Estimated by a model fitted to DFT

{"formula": "m-zirconia", "case": "P–Ca defect pair (P_O–Ca_Zr)", "xc": "estimated HSE06", "remark": "shallow levels aren't counted", "(5+/3+) transition level above the valence band [eV]": 1.59}
{"formula": "3C-silicon carbide", "sg": "F-43m, #216", "case": "migration of the Ni_Si–V_Si pair, q = +1", "xc": "surrogate r2SCAN", "migration barrier [eV]": 4.21}
{"formula": "wurtzite gallium nitride", "sg": "P63mc, #186", "case": "Ga–C defect pair (Ga_i–C_i)", "xc": "ML-predicted HSE06", "E_b for neutral pair from neutral constituents (positive means attraction) [eV]": 2.78}
{"formula": "β-Si3N4", "sg": "P63/m", "case": "C on Si's site next to Ta on Si's site", "xc": "ML-estimated HSE06", "remark": "shallow levels aren't counted", "(1+/0) donor level above the valence band [eV]": 3.13}
{"formula": "HfO2", "sg": "Pca21", "case": "B on Hf's site next to a vacancy of Hf", "xc": "surrogate HSE06", "E_b for (B_Hf-V_Hf)′′ from B_Hf′ + V_Hf′ (positive means attraction) [eV]": 0.89}
{"formula": "alpha-alumina", "sg": "R-3c, #167", "case": "Sc–In defect pair (Sc_Al–In_Al)", "xc": "estimated HSE06", "E_b for (In_Al-Sc_Al)• from In_Al× + Sc_Al• (positive means attraction) [eV]": 0.16}
{"formula": "BN", "sg": "F-43m", "case": "Be migration by the interstitial mechanism, zinc-blende, charge +2", "xc": "surrogate r2SCAN", "migration barrier [eV]": 1.46}
{"formula": "cubic scandium oxide", "case": "Zr–Ga defect pair (Zr_Sc–Ga_O)", "xc": "ML-HSE06", "E_b for (Ga_O-Zr_Sc)′ from Ga_O′′ + Zr_Sc• (positive means attraction) [eV]": 1.27}
{"formula": "zinc-blende GaAs", "sg": "F-43m", "case": "Te on As's site next to interstitial O", "xc": "estimated HSE06", "E_b for E_F = E_v + E_g/2 (positive means attraction) [eV]": 0.05}
{"formula": "beta-gallium oxide", "sg": "C2/m, #12", "case": "Mn–C defect pair (Mn_i–C_i)", "xc": "estimated HSE06", "E_b for (C_i-Mn_i)• from C_i× + Mn_i• (positive means attraction) [eV]": 1.1}
{"formula": "wurtzite beryllium oxide", "case": "H–S defect pair (H_i–S_O)", "xc": "surrogate HSE06", "remark": "shallow levels aren't counted", "(3+/1+) transition level above the valence band [eV]": 0.33}
{"formula": "wurtzite aluminum nitride", "sg": "P63mc, #186", "case": "Ga–As defect pair (Ga_Al–As_N)", "xc": "ML-HSE06", "remark": "shallow levels aren't counted", "(3+/2+) triple donor level above the valence band [eV]": 0.48}